Crystal; Symmetry; Method; Energy of the next same-spin conduction band above the lowest conduction band [eV]
Zn2Ba(VO4)2; #14; ML-r2SCAN+U; 0.00